compound; space group; theory; daylight transmittance of a 10 nm film [%]
NiMnSrC2; I-4m2; ML-r2SCAN; 36.0
Pd5SnAs; P4/mmm; ML-r2SCAN; 23.8
Co25Al9Sr6; Pmm2; ML-r2SCAN; 28.4
InZn8Pt4; P-1; ML-r2SCAN; 27.8
Ga3Al2La; Cmcm; ML-r2SCAN; 13.4
Fe3Ta2P3; Ibam; ML-r2SCAN; 22.2
UY3Ge3; R3c; ML-r2SCAN; 28.0
Au4Pd2Hf; C2/m; ML-r2SCAN; 22.0